Properties predicted by machine learning for real and hypothetical materials

Calculations on C8H10CuNS (R3) with ML-r2SCAN + SOC yield a bandgap (r2SCAN, SOC included) of 2.48 eV.
Calculations on Sc(OK)3 (I-4m2) with ML-r2SCAN + SOC yield a bandgap (r2SCAN, SOC included) of 3.20 eV.
With ML-r2SCAN + SOC, we obtain for RbLaZnS3 (Cmcm) a bandgap (r2SCAN, SOC included) of 3.10 eV.
With ML-r2SCAN + SOC, we obtain for Cs2Sr2(CO3)3 (I213) a bandgap (r2SCAN, SOC included) of 5.48 eV.